Estimates, from a fitted model

Columns: ML-estimated thermal conductivity [W/(m K)]; ML-estimated Debye temperature [K]
TiNb3O6 5.3, 530
Ag3NaSe2 0.356, 170
Si0.85P0.15 19.2, 580
ordered K0.75Na2.25AgSe2 1.02, 200
PrAgTe2 0.89, 190
Be5K2Sb4 5.2, 280
Na3Bi7Se12 0.69, 170
Zr0.14Hf0.86C0.87 32.5, 550